Surrogate-model predictions for known or invented materials (not simulated directly):

According to ML-DFT-r2SCAN, FeGa9Mg3Si5 (space group #189) (remark: without LO-TO splitting) has a top optical phonon of 347 cm⁻¹. At the ML-r²SCANh level, BaN2OW (space group #7) shows an energy of formation of -1.55 eV per atom. At the ML-r²SCAN+rVV10 level, amorphous Lu85Si15 oxide (remark: a learned potential made the glass) shows a Young's modulus of 114 GPa. At the ML-DFT-r2SCAN level, a-(SiO2)0.773(P2O5)0.105(ZnO)0.122 (remark: a learned potential made the glass) shows a static dielectric constant of 4.44. According to ML-r²SCAN+rVV10 with HSE06 band edges, a bromine-for-arsenic substitution in arsenic telluride (space group Pnma) (in the growth that favours it most) (remark: further charges may be stable) has a formation energy with Fermi level in mid gap of 0.91 eV. At the ML-DFT-HSE06 level, GaNdO3 (space group #167) (remark: 4f levels left out) shows a predicted band gap of 5.70 eV. At the ML-DFT-r2SCAN level, Zn6CuIn (space group I4/mmm) shows an energy of formation of 0.06 eV per atom. At the ML-r²SCAN+U level, Co3CuO16Ta4 (space group #6) shows a hole mass of 3.9 m_e. According to ML-DFT-r2SCAN, a crystalline Nb3ZrC4/Al2O3 gate stack (remark: a learned potential made the glass) has a unrelaxed work of separation of 1.26 J/m². According to an ML model of the study of adsorption in HSE06+D4 (starting from r²SCAN+rVV10's structures), NiZn3(11-20) (space group #185) has an adsorption energy of H by HSE06+D4 of -0.39 eV. According to an ML model of the study of adsorption in HSE06 (starting from r²SCAN's structures), As5Hf6(021) (space group #12) has an adsorption energy of CO by HSE06 of -2.58 eV. According to ML-r²SCAN+rVV10, OPr2S2 (space group #14) has a hole mass of 1.17 m_e. At the ML-DFT-r2SCAN level, an YHf/HfO2 gate stack (remark: a learned potential made the glass; this method failed a lab check) shows an effective work function of 3.31 eV. According to ML-DFT-PBEsol, PtSb2Zr6 (space group #189) has a resistivity at 300 K of 43.8 μΩ cm. At the ML-RPBE level, ORuSc2Sm2Sn(111) (space group #12) shows an adsorption energy of N by RPBE of -1.68 eV. At the ML-r²SCAN+rVV10 with HSE06 band edges level, a BeO (11-20)/MoO3 (100) junction shows a valence offset (film less substrate) of 1.47 eV. At the ML-DFT-HSE06 level, Co2MgMn2O8(010) (space group #44) (from the bulk band edges) shows an ionization potential of 7.75 eV. At the ML-r²SCAN+rVV10 level, the TiSe2/single-layer BiOCl junction shows a unrelaxed work of separation of 0.22 J/m². At the ML-r²SCAN+rVV10 level, Mn15S15Se2Te3V5 (space group #36) shows a shear modulus of 19.6 GPa. According to ML-r²SCAN+U, Y2CoRhO6 (space group P21/c) has a hole mass of 3.3 m_e. According to an ML model of a dielectric-dependent hybrid+SOC, the interface of LaGaO3 with KTa0.5Nb0.5O3, pseudomorphic on Sr0.5Pb0.5ZrO3(001) (remark: this method failed a lab check) has an electron barrier from the first layer into the second of -1.90 eV. At the ML-DFT-r2SCAN level, Bi2Cs4O5(10-1) (space group #11) (from the bulk band edges) shows an ionization potential of 3.51 eV. At the ML-DFT-r2SCAN level, LiSc7Cu14Pt2Rh8 (space group P3m1) shows a predicted band gap of 0.00 eV. At the ML-RPBE level, the (102) surface of Ca2Ir3PdAs4 (space group P-4m2) shows an adsorption energy of N by RPBE of 0.56 eV.